Surrogate-model predictions

estimated r²SCAN+rVV10 gives Fm-3m Cu(100) on P42/nmc HfO2(101) (remark: this method failed a lab check: work of separation) a work of separation of 1.17 J/m².
estimated r²SCAN+rVV10 predicts that Ba₂NF (0001) with an YGa₂ (0001) overlayer (remark: this method failed a lab check: work of separation) has a work of separation of 1.19 J/m².
estimated r²SCAN+rVV10 gives trigonal SiO₂ (01-11) with a PrCd (110) overlayer (remark: this method failed a lab check: work of separation) a work of separation of 1.82 J/m².
estimated r²SCAN+rVV10 gives Cmc21 MoP2(010) on P-3m1 MgBr2(0001) (remark: this method failed a lab check: work of separation) a work of separation of 0.21 J/m².
estimated r²SCAN+rVV10 gives MgAl₂Se₄ (0001) with a NiSi (001) overlayer (remark: this method failed a lab check: work of separation) a work of separation of 0.34 J/m².
estimated r²SCAN+rVV10 gives V (110) with a Cu₃Ge (001) overlayer a work of separation of 3.81 J/m².
estimated r²SCAN+rVV10 gives Fm-3m Ag(111) on P4/mmm MnPt(001) a work of separation of 2.71 J/m².
estimated r²SCAN+rVV10 predicts that the interface between Rh (001) and NbO (110) (remark: this method has passed no lab check, and failed one on pairs that react) has a work of separation of 4.06 J/m².
estimated r²SCAN+rVV10 gives RbLaO₂ (10-14) with a CuInS₂ (110) overlayer a work of separation of 0.75 J/m².
estimated r²SCAN+rVV10 predicts that Pnma CsPbBr3(010) on F-43m AlAs(100) has a work of separation of 0.91 J/m².
estimated r²SCAN+rVV10 gives cubic C (100) with a Pd₄S (001) overlayer (remark: this method failed a lab check: work of separation) a work of separation of 3.36 J/m².
estimated r²SCAN+rVV10 gives CoGa (111) with a Mo₂GaC (0001) overlayer a work of separation of 4.92 J/m².
estimated r²SCAN+rVV10 predicts that the interface between Pd (111) and LiAlO₂ (100) (remark: this method failed a lab check: a work of adhesion's change between two substrates) has a work of separation of 0.73 J/m².
estimated r²SCAN+rVV10 gives TiAl (110) with a SrGa₄ (112) overlayer a work of separation of 2.16 J/m².
estimated r²SCAN+rVV10 gives ZnTe (111)B with a zinc-blende BN (111)A overlayer a work of separation of 1.18 J/m².
estimated r²SCAN+rVV10 gives Sn(100) on MgWO4(−111) (wolframite structure) (remark: this method failed a lab check: a work of adhesion's change between two substrates) a work of separation of 0.37 J/m².